Estimated by a model fitted to DFT

Cmcm ZrSi₂(001) deposited on Pnma Co₂Si(001) | ML-estimated r²SCAN+rVV10 | W_sep 3.67 J m⁻²
P63/mmc Tm(0001) on P63/mmc Ru(0001) | ML-estimated r²SCAN+rVV10 | W_sep 4.36 J m⁻²
Fm-3m Ni(110) deposited on Pca2₁ HfO₂(110) | ML-estimated r²SCAN+rVV10 (remark: this method failed a lab check: work of separation) | W_sep 2.57 J m⁻²
Fm-3m Cu(100) deposited on Cmcm TlI(111) | ML-estimated r²SCAN+rVV10 (remark: this method failed a lab check: work of separation) | W_sep 0.86 J m⁻²
P6/mmm HfB2(0001) on Fd-3m ZrMo2(111) | ML-estimated r²SCAN+rVV10 | W_sep 7.48 J m⁻²
Fm-3m VN(100) deposited on P6₃/mmc V₂AlC(0001) | ML-estimated r²SCAN+rVV10 | W_sep 4.11 J m⁻²
Pnma TiSi(001) deposited on Cmc2₁ K₂Se₃(110) | ML-estimated r²SCAN+rVV10 (remark: this method failed a lab check: work of separation) | W_sep 1.39 J m⁻²
F-43m AlP(100) deposited on P-4m2 InGaP₂(112) [zincblende (110)] | ML-estimated r²SCAN+rVV10 | W_sep 1.49 J m⁻²
P6₃mc Ru₇B₃(10-10) deposited on Fm-3m YN(100) | ML-estimated r²SCAN+rVV10 (remark: this method failed a lab check: work of separation) | W_sep 2.55 J m⁻²
Fm-3m ThO₂(111) deposited on C2/m Y₂Si₂O₇(110) | ML-estimated r²SCAN+rVV10 | W_sep 1.39 J m⁻²
Pm-3m ThRh₃(111) deposited on I4/mcm CuAl₂(110) | ML-estimated r²SCAN+rVV10 | W_sep 3.79 J m⁻²
Pm-3n Mo₃Ge(100) deposited on Fm-3m NiSi₂(110) | ML-estimated r²SCAN+rVV10 | W_sep 3.15 J m⁻²
Fm-3m Rh(111) on Pm-3n Mo3Si(111) | ML-estimated r²SCAN+rVV10 | W_sep 5.21 J m⁻²
I4₁md NbAs(101) deposited on P-3m1 PtTe₂(0001) | ML-estimated r²SCAN+rVV10 | W_sep 0.99 J m⁻²
Fd-3m ZnGa₂O₄(111) deposited on Pbam Ca₂SnO₄(010) | ML-estimated r²SCAN+rVV10 | W_sep 2.68 J m⁻²
Pm-3m Ti₃AlN(110) deposited on P-6m2 WN(10-10) | ML-estimated r²SCAN+rVV10 | W_sep 4.26 J m⁻²
Ibam Ti₆Ge₅(010) deposited on P6/mmm ThNi₂(10-10) | ML-estimated r²SCAN+rVV10 | W_sep 4.1 J m⁻²
Fm-3m CoSi₂(110) deposited on Fd-3m LuRh₂(100) | ML-estimated r²SCAN+rVV10 | W_sep 3.67 J m⁻²
I4/m Ti₄O₅(100) deposited on Im-3m Mo(100) | ML-estimated r²SCAN+rVV10 | W_sep 3.38 J m⁻²
Os(0001)–CrB-structured NbB(111) interface | ML-estimated r²SCAN+rVV10 (remark: this method has passed no lab check, and failed one on pairs that react) | W_sep 5.34 J m⁻²
P-3m1 MgI₂(0001) deposited on P6₃mc InN(0001)A | ML-estimated r²SCAN+rVV10 | W_sep 0.23 J m⁻²
CuAu(101)–Ti-terminated 211 MAX-structured Ti₂SC(0001) interface | ML-estimated r²SCAN+rVV10 (remark: this method has passed no lab check, and failed one on pairs that react) | W_sep 3.91 J m⁻²
Cmc2₁ BaMgF₄(010) deposited on Pm-3m KZnF₃(100) | ML-estimated r²SCAN+rVV10 | W_sep 0.88 J m⁻²
P4₂/mnm MnO₂(101) deposited on P-3c1 Mg₄Nb₂O₉(0001) | ML-estimated r²SCAN+rVV10 | W_sep 1.2 J m⁻²